Predictions of a model fitted to DFT (not simulated directly)

an ML model of a dielectric-dependent hybrid + SOC gives a β-Al1.5Ga0.5O3/β-In0.25Ga1.75O3 heterostructure on a (010) β-Ga2O3 substrate (remark: this method failed a lab check) a hole barrier from the first layer into the second of -0.1 eV. an ML model of a dielectric-dependent hybrid + SOC predicts that a β-Al1.5In0.5O3/β-Al0.75Ga1.25O3 heterostructure on a (010) β-AlGaO3 substrate (remark: this method failed a lab check) has a hole barrier from the first layer into the second of -0.2 eV. an ML model of a dielectric-dependent hybrid + SOC predicts that a KTa0.25Sb0.75O3/LaAl0.75Y0.25O3 heterostructure on a (001) Ba0.5Pb0.5ZrO3 substrate (remark: this method failed a lab check) has a hole barrier from the first layer into the second of -0.2 eV. an ML model of a dielectric-dependent hybrid + SOC gives a β-Al0.75In0.5Ga0.75O3/β-Al1.5In0.5O3 heterostructure on a (001) β-Ga2O3 substrate (remark: this method failed a lab check) a hole barrier from the first layer into the second of 0.4 eV. an ML model of a dielectric-dependent hybrid + SOC predicts that a SrHfO3/K0.5Ag0.5NbO3 heterostructure on a (001) Ba0.5Sr0.5Zr0.75Sn0.25O3 substrate (remark: this method failed a lab check) has a hole barrier from the first layer into the second of -0.9 eV. an ML model of a dielectric-dependent hybrid + SOC gives a PbTiO3/LaScO3 heterostructure on a (001) NdScO3 substrate (remark: this method failed a lab check) a hole barrier from the first layer into the second of 1.1 eV. an ML model of a dielectric-dependent hybrid + SOC gives a β-Al1.25Ga0.75O3/β-Al1.25In0.5Ga0.25O3 heterostructure on a (010) β-Ga2O3 substrate (remark: this method failed a lab check) a hole barrier from the first layer into the second of 0.1 eV. an ML model of a dielectric-dependent hybrid + SOC predicts that Ba0.5Sr0.5ZrO3/Ba0.5Ca0.5HfO3 on PrScO3(001) (remark: this method failed a lab check) has a hole barrier from the first layer into the second of 0.0 eV. an ML model of a dielectric-dependent hybrid + SOC predicts that a NaTaO3/LaAlO3 heterostructure on a (001) SrTiO3 substrate (remark: this method failed a lab check) has a hole barrier from the first layer into the second of -0.3 eV. an ML model of a dielectric-dependent hybrid + SOC gives Ba0.5Sr0.5TiO3/KTaO3 on Na0.5Ag0.5TaO3(001) (remark: this method failed a lab check) a hole barrier from the first layer into the second of 0.5 eV. an ML model of a dielectric-dependent hybrid + SOC gives a Ba0.5Sr0.5TiO3/LaGa0.5In0.5O3 heterostructure on a (001) PbSnO3 substrate (remark: this method failed a lab check) a hole barrier from the first layer into the second of 0.5 eV. an ML model of a dielectric-dependent hybrid + SOC gives a LaScO3/BaSnO3 heterostructure on a (001) NdScO3 substrate (remark: this method failed a lab check) a hole barrier from the first layer into the second of 0.6 eV. an ML model of a dielectric-dependent hybrid + SOC predicts that a β-Al1.25In0.5Ga0.25O3/β-Al0.25In0.25Ga1.5O3 heterostructure on a (010) β-Al0.75In0.25GaO3 substrate (remark: this method failed a lab check) has a hole barrier from the first layer into the second of -0.2 eV. an ML model of a dielectric-dependent hybrid + SOC gives a K0.5Ag0.5NbO3/Ba0.5Sr0.5HfO3 heterostructure on a (001) BiScO3 substrate (remark: this method failed a lab check) a hole barrier from the first layer into the second of 0.8 eV. an ML model of a dielectric-dependent hybrid + SOC gives a La0.5Bi0.5Al0.25Sc0.75O3/BaHf0.25Ge0.75O3 heterostructure on a (001) NaNbO3 substrate (remark: this method failed a lab check) a hole barrier from the first layer into the second of 1.3 eV. an ML model of a dielectric-dependent hybrid + SOC predicts that SrGeO3/CaZr0.75Hf0.25O3 on LaScO3(001) (remark: this method failed a lab check) has a hole barrier from the first layer into the second of 0.6 eV. an ML model of a dielectric-dependent hybrid + SOC gives β-Al0.5In0.25Ga1.25O3/β-Al1.5In0.5O3 on β-In0.25Ga1.75O3(010) (remark: this method failed a lab check) a hole barrier from the first layer into the second of 0.3 eV. an ML model of a dielectric-dependent hybrid + SOC predicts that PbSnO3/TeBaO3 on SrZr0.75Hf0.25O3(001) (remark: this method failed a lab check) has a hole barrier from the first layer into the second of 0.3 eV. an ML model of a dielectric-dependent hybrid + SOC predicts that a SrHfO3/Sr0.5Pb0.5TiO3 heterostructure on a (001) KTaO3 substrate (remark: this method failed a lab check) has a hole barrier from the first layer into the second of -1.4 eV. an ML model of a dielectric-dependent hybrid + SOC predicts that β-Al0.5In0.25Ga1.25O3/β-Al0.75Ga1.25O3 on β-Al0.25Ga1.75O3(−201) (remark: this method failed a lab check) has a hole barrier from the first layer into the second of 0.3 eV. an ML model of a dielectric-dependent hybrid + SOC predicts that a BaHf0.25Sn0.75O3/Ba0.5Sr0.5ZrO3 heterostructure on a (001) LaInO3 substrate (remark: this method failed a lab check) has a hole barrier from the first layer into the second of -0.1 eV. an ML model of a dielectric-dependent hybrid + SOC gives a Ba0.5Pb0.5Hf0.5Ti0.5O3/CaHfO3 heterostructure on a (001) SrTiO3 substrate (remark: this method failed a lab check) a hole barrier from the first layer into the second of 1.0 eV. an ML model of a dielectric-dependent hybrid + SOC predicts that a KTaO3/La0.5Y0.5Al0.75Lu0.25O3 heterostructure on a (001) KNbO3 substrate (remark: this method failed a lab check) has a hole barrier from the first layer into the second of -0.2 eV. an ML model of a dielectric-dependent hybrid + SOC gives a BaSnO3/SrZr0.75Ti0.25O3 heterostructure on a (001) Sr0.5Ca0.5HfO3 substrate (remark: this method failed a lab check) a hole barrier from the first layer into the second of -0.3 eV. an ML model of a dielectric-dependent hybrid + SOC predicts that a β-Al0.5In0.5GaO3/β-Al0.25Ga1.75O3 heterostructure on a (−201) β-In0.25Ga1.75O3 substrate (remark: this method failed a lab check) has a hole barrier from the first layer into the second of 0.3 eV. an ML model of a dielectric-dependent hybrid + SOC predicts that a KNb0.75Sb0.25O3/SrSnO3 heterostructure on a (001) Ba0.5Sr0.5Hf0.25Sn0.75O3 substrate (remark: this method failed a lab check) has a hole barrier from the first layer into the second of 0.6 eV. an ML model of a dielectric-dependent hybrid + SOC predicts that a Ba0.5Sr0.5Hf0.5Sn0.5O3/KNbO3 heterostructure on a (001) LSAT substrate (remark: this method failed a lab check) has a hole barrier from the first layer into the second of -0.3 eV. an ML model of a dielectric-dependent hybrid + SOC predicts that a β-AlGaO3/β-Al0.75In0.25GaO3 heterostructure on a (001) β-Al0.5Ga1.5O3 substrate (remark: this method failed a lab check) has a hole barrier from the first layer into the second of -0.1 eV. an ML model of a dielectric-dependent hybrid + SOC predicts that a La0.5Bi0.5ScO3/Ba0.5Pb0.5TiO3 heterostructure on a (001) SrTiO3 substrate (remark: this method failed a lab check) has a hole barrier from the first layer into the second of 0.1 eV. an ML model of a dielectric-dependent hybrid + SOC predicts that a β-Al1.25In0.25Ga0.5O3/β-Al1.25Ga0.75O3 heterostructure on a (001) β-Al0.25Ga1.75O3 substrate (remark: this method failed a lab check) has a hole barrier from the first layer into the second of 0.0 eV. an ML model of a dielectric-dependent hybrid + SOC predicts that a LaScO3/CaSnO3 heterostructure on a (001) Ba0.5Pb0.5SnO3 substrate (remark: this method failed a lab check) has a hole barrier from the first layer into the second of 0.6 eV. an ML model of a dielectric-dependent hybrid + SOC predicts that a K0.5Ag0.5NbO3/LaAl0.5In0.5O3 heterostructure on a (001) SrZrO3 substrate (remark: this method failed a lab check) has a hole barrier from the first layer into the second of 0.5 eV.